Estimated by a model fitted to DFT

Crystal  Space group  System  Functional  Remark  Result
monoclinic HfO2  P21/c  Nb on Hf's site next to interstitial Cu  ML-hybrid DFT (HSE06)  shallow levels aren't counted  (2+/+) charge transition level above the VBM 3.43 eV
θ-Al2O3  C2/m  Na on Al's site next to interstitial Be  ML-estimated hybrid DFT (HSE06)  shallow levels aren't counted  (0/2-) charge transition level above the VBM 6.17 eV
monoclinic Ga<sub>2</sub>O<sub>3</sub>  -  Fe–Si defect pair (Fe<sub>Ga</sub>–Si<sub>Ga</sub>)  estimated hybrid DFT (HSE06)  shallow levels aren't counted  (2+/+) charge transition level above the VBM 0.39 eV
wurtzite AlN  -  Cl–Ge defect pair (Cl<sub>N</sub>–Ge<sub>Al</sub>)  estimated hybrid DFT (HSE06)  shallow levels aren't counted  (+/-) charge transition level above the VBM 5.11 eV
InGaZnO4  P2/m  P on In's site next to W on In's site, an ordered alloy  ML-estimated hybrid DFT (HSE06)  shallow levels aren't counted  (4+/3+) charge transition level above the VBM 2.13 eV
alpha-quartz SiO2  P3221  Ge on Si's site next to interstitial Cu  ML-estimated hybrid DFT (HSE06)  shallow levels aren't counted  (+/-) charge transition level above the VBM 5.02 eV
ordered Hf<sub>0.5</sub>Zr<sub>0.5</sub>O<sub>2</sub>  Pc, monoclinic  Ga–Ti defect pair (Ga<sub>O</sub>–Ti<sub>Zr</sub>), modeled as an ordered alloy  ML-predicted hybrid DFT (HSE06)  shallow levels aren't counted  (2-/3-) charge transition level above the VBM 4.51 eV
cubic diamond (C)  -  Co–Li defect pair (Co<sub>C</sub>–Li<sub>C</sub>)  ML-hybrid DFT (HSE06)  shallow levels aren't counted  (+/0) charge transition level above the VBM 1.22 eV
diamond-cubic Ge  Fd-3m  P on Ge's site next to S on Ge's site  surrogate hybrid DFT (HSE06)  shallow levels aren't counted  (+/-) charge transition level above the VBM 0.74 eV
4H-SiC  -  Ag–C defect pair (Ag<sub>C</sub>–C<sub>Si</sub>)  ML-estimated hybrid DFT (HSE06)  shallow levels aren't counted  (+/0) charge transition level above the VBM 0.96 eV
hexagonal La2O3  P-3m1  C on La's site next to interstitial Cu  surrogate hybrid DFT (HSE06)  shallow levels aren't counted  (4-/5-) charge transition level above the VBM 5.02 eV
diamond cubic Si  -  interstitial F atom neighboring an interstitial vanadium atom  ML-predicted hybrid DFT (HSE06)  shallow levels aren't counted  (+/0) charge transition level above the VBM 0.67 eV